{"formula": "Al-terminated 211 MAX-structured Ti2AlN(0001) covered by Sn(100)", "xc": "ML-r2SCAN+rVV10", "remark": "this method failed a lab check", "interfacial work of separation [J/m2]": 1.5}
{"formula": "glassy Pb–Te–O (21 at.% Pb, 19.4 at.% Te and 59.7 at.% O)", "xc": "ML-r2SCAN with HSE06's shift", "remark": "a learned potential made the glass; this method failed a lab check", "estimated Tauc-plot optical bandgap [eV]": 3.4}
{"formula": "DyMn2Co3", "sg": "P6/mmm", "xc": "ML-r2SCAN meta-GGA", "ΔE_f [eV/atom]": -0.1}
{"formula": "intermetallic CaAg6In6", "sg": "Immm", "xc": "ML-r2SCAN meta-GGA", "estimated band gap [eV]": 0.0}
{"formula": "Sc", "sg": "P6/mmm", "case": "dilute Ga impurity", "xc": "ML-r2SCAN meta-GGA", "solution energy relative to the elemental solute [eV]": -1.3}
{"formula": "amorphous In83Si11Ge6 oxide", "xc": "ML-r2SCAN+rVV10", "remark": "a learned potential made the glass", "Young's modulus [GPa]": 101}
{"formula": "Cs4(AsO4)(OH)", "sg": "Pnma", "xc": "ML-r2SCAN meta-GGA", "remark": "without LO-TO splitting", "highest phonon wavenumber at q = 0 (without LO–TO splitting) [cm-1]": 3200}
{"formula": "LiInSi2O6 clinopyroxene(11-1) surface", "xc": "ML-r2SCAN meta-GGA", "ionization potential (IP) [eV]": 7.1}
{"formula": "yttrium tantalum oxide YTa3O9", "sg": "Pnma", "case": "Y_Ta", "xc": "ML-HSE06 hybrid DFT", "remark": "further charges may be stable", "E(+1/0) - E_VBM [eV]": 0.7}
{"formula": "Al5As3S3", "sg": "Pc", "xc": "ML-HSE06 hybrid DFT", "estimated band gap [eV]": 2.6}
{"formula": "mercury cadmium oxide HgCd2O3", "sg": "R-3m", "case": "Hg_i", "xc": "ML-HSE06 hybrid DFT", "remark": "further charges may be stable", "E(+1/0) - E_VBM [eV]": 1.3}
{"formula": "ZnGe2Sb2", "sg": "C2/m", "xc": "ML-r2SCAN+rVV10", "estimated band gap [eV]": 0.0}
{"formula": "CaSiO3", "sg": "P-1", "case": "La on Ca's site, in the growth that favours it most", "xc": "ML-r2SCAN with HSE06 band edges", "remark": "further charges may be stable", "defect formation energy with E_F halfway between the VBM and CBM [eV]": -0.7}
{"formula": "Re3Tl/a-Al2O3", "xc": "ML-r2SCAN meta-GGA", "remark": "a learned potential made the glass", "unrelaxed interfacial separation energy per unit area [J/m2]": 0.4}
{"formula": "barium vanadium fluoride BaVF7", "sg": "P21/m", "case": "(001) slab, from the bulk band edges", "xc": "ML-HSE06 hybrid DFT", "ionization potential (IP) [eV]": 10.9}
{"formula": "intermetallic Ba2Pd12Bi7(0001) surface", "sg": "P-3", "xc": "an ML model of the study of adsorption in HSE06+D4 (starting from r2SCAN's structures)", "HSE06-D4 E_ad of O [eV]": 0.9}
{"formula": "Ra2CoB6O12", "sg": "R-3", "xc": "ML-r2SCAN+U and HSE06", "static k value": 8}
{"formula": "LiMgAlP2", "sg": "F-43m", "case": "at 300 K", "xc": "ML-r2SCAN+rVV10", "lattice contribution to thermal conductivity in the isotopically pure limit [W m⁻¹ K⁻¹]": 16}
{"formula": "intermetallic Y2Au2In3", "sg": "C2/m", "xc": "ML-r2SCAN meta-GGA", "ΔE_f [eV/atom]": -0.7}
{"formula": "Re in Pt at 400 K", "xc": "ML-r2SCAN meta-GGA", "segregation free energy at grain boundaries (ΔF_seg) [eV]": 0.0}
{"formula": "β-AlxIn1−xGaO3 (x = 0.75)/β-(InxGa1−x)2O3 (x = 0.25) heterojunction on β-Al1.5Ga0.5O3(001)", "xc": "an ML model of a dielectric-dependent hybrid + SOC", "remark": "this method failed a lab check", "valence-band edge of the first layer above that of the second layer [eV]": -0.2}
{"formula": "amorphous Al76Y24 oxide", "xc": "an ML model of a learned potential", "specific mass [g/cm3]": 3.6}
{"formula": "orthorhombic RuB2(110)/SiC(110) [F-43m] interface, fit 2", "xc": "ML-r2SCAN+rVV10 with HSE06 band edges", "remark": "this method failed a lab check", "n-type Schottky barrier [eV]": 0.6}
{"formula": "glassy La–Zn–P–O (20 at.% La, 11.4 at.% Zn, 7.8 at.% P and 60.9 at.% O)", "xc": "ML-r2SCAN meta-GGA", "remark": "a learned potential made the glass", "static dielectric constant ε_0": 18}
{"formula": "tin vanadium oxide SnV2O6", "sg": "C2/c", "case": "v_O, at the allowed chemical potentials that minimize its formation energy", "xc": "ML-r2SCAN with HSE06 band edges", "remark": "further charges may be stable", "defect formation energy with E_F halfway between the VBM and CBM [eV]": 1.2}
{"formula": "cubic Mo3Ga(100)/tetragonal Cu2CdGeSe4(001) interface", "xc": "ML-r2SCAN+rVV10 with HSE06 band edges", "remark": "this method failed a lab check", "n-type Schottky barrier [eV]": 0.4}
{"formula": "In0.3125Ga0.6875As/GaAs0.25Sb0.75 on In0.28Ga0.72As(001)", "xc": "ML-HSE06 + SOC", "remark": "this method failed a lab check", "valence-band edge of the first layer above that of the second layer [eV]": -0.7}
{"formula": "Cs3Ag6Ge2Te7(103) surface", "sg": "I4/mmm", "xc": "ML-r2SCAN+rVV10", "work function Φ [eV]": 4.3}
{"formula": "Ta3Al", "sg": "Pm-3n", "xc": "ML-r2SCAN meta-GGA", "bulk modulus K [GPa]": 190}
{"formula": "Sn3Hg9H8O8F16", "sg": "Cm", "xc": "ML-r2SCAN meta-GGA", "remark": "without LO-TO splitting", "highest phonon wavenumber at q = 0 (without LO–TO splitting) [cm-1]": 3488}
{"formula": "spinel-structured MgAl2O4(001) covered by Mo(110)", "xc": "ML-r2SCAN+rVV10 with HSE06 band edges", "n-type Schottky barrier [eV]": 2.8}
{"formula": "MgGeAsP", "sg": "Cc", "xc": "an ML model of an optimally tuned hybrid with spin-orbit coupling", "estimated band gap [eV]": 2.0}